Rough figures, taken from calculations and perturbed at random

At the approximate DFT-HSE06 level, the V_N-B_Ga associate in wurtzite gallium(III) nitride shows a pairing energy (B_Ga⁰ + V_N⁺³ → (B_Ga–V_N)⁺³, > 0 is attractive) of 1.45 eV.
At the approximate DFT-HSE06 level, the O_N-Ga_Al associate in wurtzite aluminum nitride shows a pairing energy (Ga_Al⁰ + O_N⁻¹ → (Ga_Al–O_N)⁻¹, > 0 is attractive) of 1.1 eV.
According to approximate DFT-HSE06, the Ga_Al-C_O associate in alpha-aluminum oxide (remark: C_O–Ga_Al(+6) may not be converged; C_O–Ga_Al(+4) may not be converged) has an E(+6/+4) - E_VBM of 1.49 eV.
At the approximate DFT-HSE06 level, Mg on Si's site next to Sn on Si's site in alpha-quartz SiO2 (P3221) (remark: the host may rearrange around Mg_Si–Sn_Si(+2); the host may rearrange around Mg_Si–Sn_Si(0)) shows an E_CBM - E(+2/0) of 7.7 eV.
According to approximate DFT-r2SCAN, S migration by the vacancy mechanism in GeO2 (P3121) (α-quartz, on O's site, paired with a vacancy of O, charge +2) has a migration energy along [0 0 1] of 2.95 eV.
According to approximate DFT-HSE06, the V_O-F_O associate in rock-salt magnesia has a pairing energy (F_O⁺¹ + V_O⁰ → (F_O–V_O)⁺¹, > 0 is attractive) of 0.19 eV.
At the approximate DFT-HSE06 level, the V_O-F_O associate in baddeleyite (zirconium dioxide) shows a pairing energy (Fermi level at the host's own trapped hole's level, > 0 is attractive) of -0.22 eV.
According to approximate DFT-HSE06, C on Si's site next to Hf on Si's site in beta-Si3N4 (P63/m) has an E(-1/-2) - E_VBM of 3.72 eV.
At the approximate DFT-HSE06 level, the La_Hf-La_Hf associate in hafnon (hafnium orthosilicate) shows an E(+1/0) - E_VBM of 0.32 eV.
At the approximate DFT-HSE06 level, the C_O-Ba_Hf associate in monoclinic hafnia (P2₁/c, #14) shows a pairing energy (Ba_Hf⁻² + C_O⁻² → (Ba_Hf–C_O)⁻⁴, > 0 is attractive) of -1.86 eV.
At the approximate DFT-HSE06 level, the Oᵢ-Hᵢ associate in monoclinic IGZO (InGaZnO₄) (P2/m, #10) (an ordered alloy) shows a pairing energy (Hᵢ⁺¹ + Oᵢ⁻² → (Hᵢ–Oᵢ)⁻¹, > 0 is attractive) of 1.69 eV.
At the approximate DFT-HSE06 level, interstitial F next to interstitial F in zinc-blende SiGe (F-43m) (an ordered alloy) (remark: F_i–F_i(0) can rearrange into a lower defect; at or just beyond a band edge in HSE06) shows an E(0/-2) - E_VBM of 0.51 eV.
According to approximate DFT-HSE06, the V_F-O_F associate in cubic calcium fluoride (CaF₂) (Fm-3m, #225) (remark: the host may rearrange around O_F–v_F(+2)) has an E(+2/+1) - E_VBM of 0.97 eV.
According to approximate DFT-r2SCAN, Wᵢ migration in monoclinic HZO (HfZrO₄) (Pc, #7) (ordered ferroelectric, net charge +6) (remark: r2SCAN's barrier changed by -1.08 eV from the smaller supercell to the larger, so it may not be converged in the cell's size; In r2SCAN a form with the displaced host atom further from the guest, or the host further rearranged, lies up to 0.8 eV below the lowest compact form; The r2SCAN search in 96 sites also met a path whose top is at only about 2.0 eV) has a migration energy along [0 0 1] of 2.96 eV.
According to approximate DFT-HSE06, Sbᵢ migration in cubic boron arsenide (BAs) (F-43m, #216) (zinc-blende, singly positive) has an energy barrier for three-dimensional migration of 2.84 eV.
At the approximate DFT-HSE06 level, Sc on Ce's site next to a vacancy of O in ceria (CeO2) (Fm-3m) shows a pairing energy (Sc_Ce⁻¹ + V_O⁺² → (Sc_Ce–V_O)⁺¹, > 0 is attractive) of 1.16 eV.
At the approximate DFT-r2SCAN level, Clᵢ migration in tetragonal zirconium orthosilicate (ZrSiO₄) (I4₁/amd, #141) (zircon-type, singly positive) shows a migration energy along [0 0 1] of 0.31 eV.
At the approximate DFT-HSE06 level, the Ta_Sn-Al_Sn associate in rutile stannic oxide (P4₂/mnm, #136) shows an E(+1/0) - E_VBM of -0.12 eV.
At the approximate DFT-HSE06 level, Si on In's site next to Si on In's site in bixbyite In2O3 (Ia-3) shows a pairing energy (Si_In⁺¹ + Si_In⁺¹ + h⁺ → (Si_In–Si_In)⁺³, > 0 is attractive) of 0.61 eV.
At the approximate DFT-HSE06 level, the F_S-Cl_S associate in molybdenite (molybdenum disulphide) (P6₃/mmc, #194) shows a pairing energy (E_F at the CBM, > 0 is attractive) of 0.21 eV.
At the approximate DFT-r2SCAN level, Hᵢ migration in cubic tungsten (W) (Im-3m, #229) (bcc) shows an energy barrier for three-dimensional migration of 0.1 eV.
At the approximate DFT-HSE06 level, the Mg_C-B_C associate in cubic carbon (C) (Fd-3m, #227) shows a pairing energy (B_C⁻¹ + Mg_C⁻¹ → (B_C–Mg_C)⁻², > 0 is attractive) of -0.52 eV.
According to approximate DFT-r2SCAN, Pᵢ migration in cubic yttria (Y₂O₃) (Ia-3, #206) (bixbyite, singly negative) has an energy barrier for three-dimensional migration of 0.95 eV.
According to approximate DFT-HSE06, Cl migration by the interstitial mechanism in SnO (P4/nmm) (tetragonal, charge -1) has a migration barrier in the (0 0 1) plane of 0.05 eV.
According to approximate DFT-HSE06, Au on Si's site next to Se on Si's site in diamond cubic Si (Fd-3m) has an E(+1/0) - E_VBM of 0.53 eV.
At the approximate DFT-HSE06 level, the Cl_C-As_Si associate in 4H-silicon carbide shows an E(0/-1) - E_VBM of 3.06 eV.
According to approximate DFT-HSE06, In on Zn's site next to Li on Zn's site in zinc-blende ZnSe (F-43m) has a pairing energy (E_F at the CBM, > 0 is attractive) of 0.57 eV.
According to approximate DFT-r2SCAN, S migration by the interstitial mechanism in ZnO (P63mc) (wurtzite, charge +2) has a migration barrier in the (0 0 1) plane of 0.76 eV.
According to approximate DFT-HSE06, vacancy-mediated beryllium diffusion on the gallium sublattice in cubic gallium antimonide (GaSb) (F-43m, #216) (zinc-blende, net charge -4) (remark: The guest and the vacancy have formal charges of one sign, so they may repel, and be kept together only by the definition) has an energy barrier for three-dimensional migration of 1.93 eV.
At the approximate DFT-r2SCAN level, vacancy-mediated silicon diffusion on the zirconium sublattice in cubic zirconium mononitride (ZrN) (Fm-3m, #225) (rock-salt) (remark: The lowest form has the vacancy as far from the guest as the definition allows, so they may repel, and be kept together only by the definition) shows an energy barrier for three-dimensional migration of 3.15 eV.
According to approximate DFT-r2SCAN, vacancy-mediated germanium diffusion on the silicon sublattice in cubic nickel disilicide (NiSi₂) (Fm-3m, #225) (fluorite-type) has an energy barrier for three-dimensional migration of 1.63 eV.
At the approximate DFT-HSE06 level, the S_As-Cu_Ga associate in zinc-blende gallium(III) arsenide shows a pairing energy (E_F at midgap, > 0 is attractive) of 1.13 eV.